compound	method	remark	work of separation W_sep [J/m2]
bilayer AcTe2S	ML-r2SCAN+rVV10	this method failed a lab check	0.367